Compound  Symmetry  Case  Method  Remark  ε(1+/0) − Ev [eV]
HgHoCsTe3  Cmcm  tellurium monovacancy (VTe)  ML-r2SCAN+rVV10 with HSE06 band edges  further charges may be stable; 4f levels left out  0.27
CdHgSeS  R3m  lanthanum dopant on a mercury site (LaHg)  ML-r2SCAN+rVV10 with HSE06 band edges  further charges may be stable  0.65
Mg2SiGeP4  R3  phosphorus self-interstitial (P_i)  ML-r2SCAN with HSE06 band edges  further charges may be stable  0.98
ordered Ga0.25In0.75As  P-43m  silicon dopant on a gallium site (SiGa)  ML-r2SCAN with HSE06 band edges  further charges may be stable  0.58
Hf2Pd2AlSb  I-42d  Se on Sb's site  ML-r2SCAN with HSE06 band edges  further charges may be stable  0.65
GaCuSr2O3S  P4/nmm  calcium dopant on a strontium site (CaSr)  ML-r2SCAN with HSE06 band edges  further charges may be stable  0.01
TiCa2S4  C2/m  interstitial hydrogen atom (H_i)  ML-DD-RSH-CAM  further charges may be stable  1.61
BaSe3  P-421m  chlorine dopant on a selenium site (ClSe)  ML-HSE06  further charges may be stable  0.71
BaTiO3  C2221  interstitial Li  ML-r2SCAN with HSE06 band edges  further charges may be stable  3.53
TiO2  I41/amd  zirconium dopant on a titanium site (ZrTi)  ML-HSE06  further charges may be stable  0.52
polar orthorhombic HfO2  Pca21  magnesium dopant on a hafnium site (MgHf)  ML-DD-RSH-CAM  further charges may be stable  1.62
BiGa2BO6  C2/c  O vacancy  ML-r2SCAN with HSE06 band edges  further charges may be stable  2.63
ErRbS2  R-3m  sulfur monovacancy (VS)  ML-HSE06  further charges may be stable; 4f levels left out  2.91
VErS4  I41/amd  sulfur monovacancy (v_S)  ML-HSE06  further charges may be stable; 4f levels left out  1.86
InCdPSe  R3m  holmium dopant on a cadmium site (HoCd)  ML-HSE06  further charges may be stable; 4f levels left out  1.36
TiBa2Se4  P21/m  selenium monovacancy (VSe)  ML-r2SCAN+rVV10 with HSE06 band edges  further charges may be stable  2.11